Formula  Space group  Case  Functional  Remark  Result
In0.25Al0.3125Ga0.4375As/AlAs0.8125Sb0.1875 on GaAs(001)  -  -  ML-HSE06+SOC  this method failed a lab check  VBO (In0.25Al0.3125Ga0.4375As relative to AlAs0.8125Sb0.1875) 0.10 eV
Sc2NiP  P21/m  (10-1) surface  ML-r2SCAN  -  WF 3.06 eV
orthorhombic ZrSnS3  Pnma  Cl_S  ML-HSE06  further charges may be stable  (0/−) charge transition level above the VBM 1.59 eV
amorphous Ti0.68Y0.32O1.84  -  -  ML-r²SCAN+rVV10  a learned potential made the glass  formation energy -3.53 eV/atom
AlAs0.625P0.375/ZnSe on Si(001)  -  -  ML-HSE06+SOC  this method failed a lab check  CBO (ZnSe relative to AlAs0.625P0.375) 0.16 eV
amorphous S42Se58  -  -  ML-r²SCAN+D3  a learned potential made the glass  predicted bandgap without tail states 1.94 eV
Tm2O3(110)/SrHCl(001) heterojunction  -  -  ML-r²SCAN+rVV10 with HSE06 band edges  4f levels left out  VBO (Tm2O3 relative to SrHCl) 0.10 eV
MgGeP2(001)/Bi2SiO5(100) heterojunction  -  -  ML-r²SCAN+rVV10 with HSE06 band edges  -  VBO (MgGeP2 relative to Bi2SiO5) 2.06 eV